* In0.125Al0.25Ga0.625Sb/InGaSb (In fraction 0.3125) heterojunction, coherently strained to (001)-oriented In0.75Al0.25As: ML-HSE06 + SOC (remark: this method failed a lab check) hole barrier from In0.125Al0.25Ga0.625Sb into In0.3125Ga0.6875Sb -0.18 eV
* LiAlSe2O8 [P-4]: ML-DFT-HSE06 estimated Eg 6.24 eV
* glassy Te16.2Ti11.9Pb7.9O64: ML-r2SCAN with HSE06's shift (remark: a learned potential made the glass; this method failed a lab check) estimated band gap energy by the Tauc method 3.60 eV
* rhombohedral Ca4Ga2CuGeO10 [R-3m, No. 166]: ML-r2SCANh static εr 16.1